Approximate values from a learned model for materials that may not exist.

Calculations on CaPbBr4 in C2/m with ML-r²SCAN+rVV10 shifted to the HSE06 gap yield a double refraction for 589 nm light of 0.09.

Calculations on CsBrCl2 in R-3m with ML-r²SCAN+rVV10 shifted to the HSE06 gap yield an optical anisotropy Δn in the long-wavelength limit of 0.8.

With ML-r²SCAN, we obtain for Ti5AsNb4 in Immm a C66 of 39 GPa.

With ML-r²SCAN+U, we obtain for NiPt2TiO7 in P-1 a largest atomic magnetic moment of 1.7 μ_B.